compound & symmetry & system & method & remark & result \\
\hline
melt-quenched amorphous (SiO$_{2}$)$_{0.649}$(Al$_{2}$O$_{3}$)$_{0.291}$(Y$_{2}$O$_{3}$)$_{0.061}$ & - & - & ML-DFT-HSE06 & a learned potential made the glass & predicted gap with tail states 5.71 eV \\
C$_{14}$Br$_{14}$F$_{6}$N$_{2}$O$_{6}$S$_{2}$ & P$\bar{1}$, no. 2 & - & ML-r2SCAN+rVV10 & - & mean electron mass 7.1 electron masses \\
Y in Ag at 900 K & - & - & ML-DFT-r2SCAN & - & free energy of segregation to grain boundaries -0.36 eV \\
face-centered cubic Pt(110) deposited on cubic Ir$_{3}$Ge$_{7}$(110) & - & - & ML-r2SCAN+rVV10 & this method failed a lab check & work of separation 3.88 J/m² \\
ZrPtAu2 & P4/mmm & (102) surface & ML-DFT-r2SCAN & - & work function 4.56 eV \\
Zn$_{2}$AlZr$_{3}$Si$_{3}$ & Fdd2, no. 43 & (101) facet & ML-DFT-r2SCAN & - & work function 4.20 eV \\
Fe$_{2}$Rb$_{2}$B$_{2}$TeO$_{10}$ & P2$_{1}$/c, no. 14 & (010) facet & ML-DFT-r2SCAN & - & ionization potential 4.74 eV \\
AgTaO$_{3}$–LaSc$_{x}$Lu$_{1-x}$O$_{3}$ (x = 0.25) heterointerface on a (001) BaSn$_{0.5}$Ti$_{0.5}$O$_{3}$ substrate & - & - & an ML model of a dielectric-dependent hybrid + spin-orbit coupling & this method failed a lab check & hole barrier from the first layer into the second 0.17 eV \\